Surrogate-model predictions

ML-r²SCAN+rVV10 gives the P6/mmm TaB₂(101̄1)/Fm3̄m K₂S(110) interface (remark: this method failed a lab check: work of separation) a work of separation of 0.76 J m-2.

ML-r²SCAN+rVV10 predicts that the Pm3̄m LaMg(100)/P6₃/mmc Tm(0001) interface has a work of separation of 1.9 J m-2.

ML-r²SCAN+rVV10 predicts that the P6₃/mmc Hf(101̄0)/P3̄m1 Ag₂F(011̄1) interface has a work of separation of 3.56 J m-2.

ML-r²SCAN+rVV10 predicts that Fm-3m ZrO2(111) on Fm-3m PbS(111) has a work of separation of 0.33 J m-2.

ML-r²SCAN+rVV10 predicts that CuZn(110) on CaZrO3(001) (orthorhombic perovskite structure) (remark: this method failed a lab check: a work of adhesion's change between two substrates) has a work of separation of 0.99 J m-2.

ML-r²SCAN+rVV10 predicts that the P6/mmm AlB₂(101̄1)/Fm3̄m LaMg₃(110) interface has a work of separation of 2.27 J m-2.

ML-r²SCAN+rVV10 gives I4/mmm In(101) on F-43m NiMnSb(111) a work of separation of 2.03 J m-2.

ML-r²SCAN+rVV10 gives Fm-3m Yb(111) on I4/mcm V5Si3(110) a work of separation of 2.5 J m-2.

ML-r²SCAN+rVV10 predicts that the R3m MoS₂(0001)/P6₃/mmc BaNiO₃(101̄0) interface has a work of separation of 0.37 J m-2.

ML-r²SCAN+rVV10 gives the Fd3̄m MgAl₂O₄(110)/Pm3̄m TlBr(110) interface a work of separation of 0.67 J m-2.

ML-r²SCAN+rVV10 predicts that the P4/nmm BaHfN₂(001)/Fm3̄m MgO(100) interface has a work of separation of 0.76 J m-2.

ML-r²SCAN+rVV10 gives P-6m2 MoP(10-11) on R-3m RbTbSe2(0001) (remark: this method failed a lab check: work of separation) a work of separation of 0.44 J m-2.